These calculated values have been blurred a little, so none is exact.

Method: approximate HSE06; property: transition level above valence band (+2/+1); structure: a substitutional Au impurity neighboring Na in an interstitial position (Au_Si–Na_i) in diamond cubic Si (Fd-3m) (remark: at or just beyond a band edge in HSE06); value: -0.4 eV.
In this work, the transition level above valence band (-1/-2) for Hf replacing Al neighboring Y replacing Al (HfAl–YAl) in α-Al2O3 (R-3c) (remark: some electrons of Hf_Al–Y_Al(-2) may be the host's own) at the approximate PBE0 level is about 7.71 eV.
The transition level above valence band (-1/-2) for Ca replacing Y neighboring N replacing O (CaY–NO) in cubic O3Y2, according to approximate HSE06, is 3.26 eV.
Approximate HSE06 predicts the transition level above valence band (+1/0) for Mg replacing Si neighboring Sc replacing Si (MgSi–ScSi) in 4H-CSi to be about -0.12 eV.
Evaluating the transition level above valence band (+1/0) for Be replacing B neighboring C replacing N (BeB–CN) in h-BN with approximate PBE0 gives 0.6 eV.
The approximate HSE06 number for the transition level above valence band (-1/-2) of Si replacing Al neighboring a missing Al atom (SiAl–VAl) in wurtzite AlN (P63mc) is 1.83 eV.
Here the transition level above valence band (+7/+5) for C on O's site next to Si on In's site in bixbyite In2O3 (Ia-3) (remark: the host may rearrange around C_O–Si_In(+7); C_O–Si_In(+7) may not be converged; C_O–Si_In(+5) has rearranged away from the named sites; C_O–Si_In(+5) may not be converged) is given by approximate PBE0 as about 1.21 eV.
The table lists the approximate r²SCAN transition level above valence band (-1/-2) for Be replacing B neighboring C replacing As (BeB–CAs) in cubic AsB (F-43m) as 0.5 eV.
Note on F replacing O neighboring Ti replacing Mg (FO–TiMg) in MgO (Fm-3m): transition level above valence band (+3/+2) with approximate r²SCAN is about 1.8 eV.
The transition level above valence band (+4/+2) obtained with approximate r²SCAN for As on Si's site next to C on O's site in α-quartz SiO2 (P3221) (remark: As_Si–C_O(+4) may not be converged; As_Si–C_O can rearrange into a lower defect; the host may rearrange around As_Si–C_O(+2); the host may rearrange around As_Si–C_O(+4)) is about -0.1 eV.
Approximate r²SCAN transition level above valence band (+1/-1) for N replacing O neighboring a missing O atom (NO–VO) in β-Ga2O3: about 1.94 eV.
